Surrogate-model predictions

ML-r2SCAN+rVV10 gives TaN(10-11) (P-6m2) on a V3B2(110) (P4/mbm) substrate a W_sep of 5.89 J m-2. ML-r2SCAN+rVV10 predicts that Fm-3m Ni(111) on P63/mmc Co(10-11) has a W_sep of 4.26 J m-2. ML-r2SCAN+rVV10 gives ZrW2(111) (Fd-3m) on a LaMg(111) (Pm-3m) substrate a W_sep of 3.74 J m-2. ML-r2SCAN+rVV10 gives YB2(10-10) (P6/mmm) on a MgBr2(0001) (P-3m1) substrate (remark: this method failed a lab check: work of separation) a W_sep of 0.5 J m-2.